# Estimates from a network trained on simulations for materials that may not exist

ML-r²SCAN with HSE06 band edges run on Cu2CdGeS4 [Pmn2_1, #31], P_Ge defect (remark: further charges may be stable) finished: acceptor ionization energy (0/-) = 1.5 eV